At the ML-HSE06 + spin-orbit coupling level, the In0.4375Ga0.5625Sb/In0.1875Al0.8125As0.6875Sb0.3125 heterojunction, (001) orientation, at the in-plane lattice constant of AlP0.125Sb0.875 (remark: this method failed a lab check) shows a valence band lineup (In0.4375Ga0.5625Sb measured from In0.1875Al0.8125As0.6875Sb0.3125) of 0.78 eV.
At the ML-HSE06 + spin-orbit coupling level, the Zn0.25Cd0.5625Mg0.1875Se/In0.375Al0.625As heterojunction, (110) orientation, at the in-plane lattice constant of AlP0.625Sb0.375 (remark: this method failed a lab check) shows a valence band lineup (Zn0.25Cd0.5625Mg0.1875Se measured from In0.375Al0.625As) of -0.72 eV.
According to ML-HSE06 + spin-orbit coupling, the GaAs0.6875Sb0.3125/Al0.25Ga0.75As heterojunction, (110) orientation, at the in-plane lattice constant of GaAs (remark: this method failed a lab check) has a valence band lineup (GaAs0.6875Sb0.3125 measured from Al0.25Ga0.75As) of 0.64 eV.
At the ML-HSE06 + spin-orbit coupling level, Al0.6875Ga0.3125N/In0.1875Ga0.8125N on In0.375Ga0.625N(0001) (remark: this method failed a lab check) shows a valence band lineup (Al0.6875Ga0.3125N measured from In0.1875Ga0.8125N) of -0.29 eV.
According to ML-HSE06 + spin-orbit coupling, the Al0.875Ga0.125As/In0.3125Al0.6875As heterojunction, (001) orientation, at the in-plane lattice constant of GaAs (remark: this method failed a lab check) has a valence band lineup (Al0.875Ga0.125As measured from In0.3125Al0.6875As) of -0.25 eV.
At the ML-HSE06 + spin-orbit coupling level, the Si0.53125Ge0.46875/In0.875Ga0.125P heterojunction, (110) orientation, at the in-plane lattice constant of Si0.8125Ge0.1875 (remark: this method failed a lab check) shows a valence band lineup (Si0.53125Ge0.46875 measured from In0.875Ga0.125P) of 0.25 eV.
At the ML-HSE06 + spin-orbit coupling level, the In0.5Ga0.5As/ZnSe0.6875Te0.3125 heterojunction, (001) orientation, at the in-plane lattice constant of In0.5Al0.5As (remark: this method failed a lab check) shows a valence band lineup (In0.5Ga0.5As measured from ZnSe0.6875Te0.3125) of 0.43 eV.
At the ML-HSE06 + spin-orbit coupling level, the Al0.875Ga0.125As0.75P0.25/In0.125Al0.875As0.125P0.875 heterojunction, (001) orientation, at the in-plane lattice constant of In0.125Ga0.875As (remark: this method failed a lab check) shows a valence band lineup (Al0.875Ga0.125As0.75P0.25 measured from In0.125Al0.875As0.125P0.875) of 0.22 eV.
At the ML-HSE06 + spin-orbit coupling level, the Si0.71875Ge0.28125/Si0.90625Sn0.09375 heterojunction, (001) orientation, at the in-plane lattice constant of Si0.5Ge0.5 (remark: this method failed a lab check) shows a valence band lineup (Si0.71875Ge0.28125 measured from Si0.90625Sn0.09375) of 0.01 eV.
According to ML-HSE06 + spin-orbit coupling, the In0.8125Ga0.1875As0.8125Sb0.1875/In0.25Al0.75As0.625Sb0.375 heterojunction, (001) orientation, at the in-plane lattice constant of InP (remark: this method failed a lab check) has a valence band lineup (In0.8125Ga0.1875As0.8125Sb0.1875 measured from In0.25Al0.75As0.625Sb0.375) of 0.26 eV.
At the ML-HSE06 + spin-orbit coupling level, the In0.125Ga0.875P/Ge heterojunction, (110) orientation, at the in-plane lattice constant of GaAs (remark: this method failed a lab check) shows a valence band lineup (In0.125Ga0.875P measured from Ge) of -0.93 eV.
At the ML-HSE06 + spin-orbit coupling level, the In0.25Ga0.75As/InAs0.0625P0.9375 heterojunction, (001) orientation, at the in-plane lattice constant of InP (remark: this method failed a lab check) shows a valence band lineup (In0.25Ga0.75As measured from InAs0.0625P0.9375) of 0.48 eV.
According to ML-HSE06 + spin-orbit coupling, the Al0.125Ga0.875As0.875Sb0.125/GaAs0.875Sb0.125 heterojunction, (001) orientation, at the in-plane lattice constant of AlAs0.9375P0.0625 (remark: this method failed a lab check) has a valence band lineup (Al0.125Ga0.875As0.875Sb0.125 measured from GaAs0.875Sb0.125) of -0.07 eV.
At the ML-HSE06 + spin-orbit coupling level, the GaAs0.875Sb0.125/Al0.4375Ga0.5625As heterojunction, (001) orientation, at the in-plane lattice constant of In0.25Al0.75As (remark: this method failed a lab check) shows a valence band lineup (GaAs0.875Sb0.125 measured from Al0.4375Ga0.5625As) of 0.36 eV.
At the ML-HSE06 + spin-orbit coupling level, the Si0.71875Ge0.1875Sn0.09375/Si0.3125Ge0.6875 heterojunction, (001) orientation, at the in-plane lattice constant of Si0.5625Ge0.4375 (remark: this method failed a lab check) shows a valence band lineup (Si0.71875Ge0.1875Sn0.09375 measured from Si0.3125Ge0.6875) of -0.17 eV.
According to ML-HSE06 + spin-orbit coupling, the In0.25Ga0.75As0.8125P0.1875/GaAs0.875P0.125 heterojunction, (110) orientation, at the in-plane lattice constant of GaAs (remark: this method failed a lab check) has a valence band lineup (In0.25Ga0.75As0.8125P0.1875 measured from GaAs0.875P0.125) of 0.07 eV.
At the ML-HSE06 + spin-orbit coupling level, Hg0.0625Cd0.5Mg0.4375S0.125Se0.75Te0.125/In0.4375Al0.375Ga0.1875As0.75Sb0.25 on InP(001) (remark: this method failed a lab check) shows a valence band lineup (Hg0.0625Cd0.5Mg0.4375S0.125Se0.75Te0.125 measured from In0.4375Al0.375Ga0.1875As0.75Sb0.25) of -1.03 eV.
According to ML-HSE06 + spin-orbit coupling, the In0.25Ga0.75As/Al0.4375Ga0.5625As heterojunction, (110) orientation, at the in-plane lattice constant of Ge (remark: this method failed a lab check) has a valence band lineup (In0.25Ga0.75As measured from Al0.4375Ga0.5625As) of 0.39 eV.
According to ML-HSE06 + spin-orbit coupling, the Al0.3125Ga0.6875P/Ge heterojunction, (001) orientation, at the in-plane lattice constant of GaAs0.3125P0.6875 (remark: this method failed a lab check) has a valence band lineup (Al0.3125Ga0.6875P measured from Ge) of -1.40 eV.
At the ML-HSE06 + spin-orbit coupling level, Al0.5Ga0.5P/Zn0.5Mg0.5Se0.5Te0.5 on GaP(110) (remark: this method failed a lab check) shows a valence band lineup (Al0.5Ga0.5P measured from Zn0.5Mg0.5Se0.5Te0.5) of -0.47 eV.
According to ML-HSE06 + spin-orbit coupling, the Ge/Zn0.5625Cd0.3125Mg0.125Se heterojunction, (110) orientation, at the in-plane lattice constant of Ge (remark: this method failed a lab check) has a valence band lineup (Ge measured from Zn0.5625Cd0.3125Mg0.125Se) of 1.49 eV.
According to ML-HSE06 + spin-orbit coupling, the GaAs0.1875Sb0.8125/InAs heterojunction, (110) orientation, at the in-plane lattice constant of GaAs (remark: this method failed a lab check) has a valence band lineup (GaAs0.1875Sb0.8125 measured from InAs) of 0.57 eV.
According to ML-HSE06 + spin-orbit coupling, the Cd0.875Mg0.125S/Al0.5Ga0.5As0.375Sb0.625 heterojunction, (001) orientation, at the in-plane lattice constant of GaAs (remark: this method failed a lab check) has a valence band lineup (Cd0.875Mg0.125S measured from Al0.5Ga0.5As0.375Sb0.625) of -2.03 eV.
At the ML-HSE06 + spin-orbit coupling level, the Al0.125Ga0.875As/Al0.5Ga0.5As0.375Sb0.625 heterojunction, (110) orientation, at the in-plane lattice constant of GaAs (remark: this method failed a lab check) shows a valence band lineup (Al0.125Ga0.875As measured from Al0.5Ga0.5As0.375Sb0.625) of -0.70 eV.